{"formula": "monolayer MoTe2 on Bi(0001)", "xc": "ML-r2SCAN+rVV10 with HSE06 band edges", "remark": "this method failed a lab check", "Schottky barrier height for electrons [eV]": 0.30}
{"formula": "SrCN2", "sg": "I-42d", "case": "vacancy on the N sublattice", "xc": "ML-r2SCAN with HSE06 band edges", "remark": "further charges may be stable", "ε(+/0) − Ev [eV]": 3.72}
{"formula": "Ga6SbAsP4", "sg": "Cm", "xc": "ML-r2SCAN+rVV10", "G-modulus [GPa]": 51}
{"formula": "CoSn2 contact on CdSe (0001)", "xc": "ML-r²SCAN", "γ_int [J/m^2]": 0.31}
{"formula": "amorphous In0.37Al0.33Sn0.3Ox", "xc": "ML-r²SCAN", "remark": "a learned potential made the glass", "low-frequency dielectric constant": 13.4}
{"formula": "amorphous La39Zr31Al30 oxide", "xc": "ML-r2SCAN+rVV10", "remark": "a learned potential made the glass", "modulus of elasticity [GPa]": 105}
{"formula": "CoRh2Pt2", "sg": "R-3m", "xc": "ML-r²SCAN", "formation energy [eV atom⁻¹]": -0.02}
{"formula": "Mg5Sn2Se3I8", "sg": "P-3m1", "xc": "ML-r2SCAN+rVV10", "effective hole mass [m0]": 0.65}
{"formula": "ScZn2InSb2S2", "sg": "P2_1/m", "xc": "ML-HSE", "predicted electronic band gap [eV]": 0.33}
{"formula": "cubic CoAl2O4 (100) on cubic GaAs (110)", "xc": "ML-r2SCAN+rVV10 with HSE06 band edges", "Ev(film) - Ev(substrate) [eV]": -2.16}
{"formula": "amorphous Zn42Mg40Hf18 oxide", "xc": "ML-r2SCAN+rVV10", "remark": "a learned potential made the glass", "energy of formation ΔEf [eV atom⁻¹]": -2.56}
{"formula": "AlGaAs (Al fraction 0.4375)/GaAs heterostructure on Al0.1875Ga0.8125P(001)", "xc": "ML-HSE06 with spin–orbit coupling", "remark": "this method failed a lab check", "Ec(second layer) - Ec(first layer) [eV]": 0.07}
{"formula": "rhombohedral SrCN2 (01-12)/half-Heusler HoAuSn (110) junction", "xc": "ML-r2SCAN+rVV10", "remark": "this method failed a lab check", "separation work [J/m^2]": 0.99}
{"formula": "Pd contact on BeTe (001)", "xc": "ML-r²SCAN", "γ_int [J/m^2]": -0.55}
{"formula": "ZnAl2Si2", "sg": "P-3m1", "case": "(10-10) surface", "xc": "ML-r²SCAN", "vacuum work function [eV]": 4.25}
{"formula": "BaLu2Te4", "sg": "P2/m", "xc": "ML-HSE", "optical dielectric constant": 6.73}
{"formula": "V3Rh contact on AlAs (001)", "xc": "ML-r2SCAN with HSE06 band edges", "remark": "this method failed a lab check", "Schottky barrier height for electrons [eV]": 0.95}
{"formula": "HfSe3", "sg": "P2_1/m", "case": "P substitutional on Se", "xc": "ML-r2SCAN+rVV10 with HSE06 band edges", "remark": "further charges may be stable", "ε(0/-) − Ev [eV]": 0.44}
{"formula": "amorphous Al2O3–Ti3Zr interface", "xc": "ML-r²SCAN", "remark": "a learned potential made the glass; this method failed a lab check", "Φm,eff [eV]": 3.70}
{"formula": "Sr5BeSb5", "sg": "P-62m", "xc": "ML-r2SCAN+rVV10", "predicted electronic band gap [eV]": 0.00}
{"formula": "amorphous W0.35Zn0.29Si0.25Ca0.11Ox", "xc": "ML-r2SCAN with HSE06's shift", "remark": "a learned potential made the glass; this method failed a lab check", "predicted Eg (Tauc) [eV]": 4.45}
{"formula": "amorphous Sb0.48Se0.37Ge0.15", "xc": "ML-HSE", "remark": "a learned potential made the glass", "predicted bandgap without tail states [eV]": 1.43}
{"formula": "Pt (111)/C40-type NbSi2 (0001) interface", "xc": "ML-r2SCAN+rVV10", "remark": "this method failed a lab check", "ideal work of separation (W_sep) [J/m^2]": 5.08}
{"formula": "Na2LiCo9Ir10Pt5", "sg": "P-3m1", "xc": "ML-GGA-PBEsol", "G-modulus [GPa]": 74}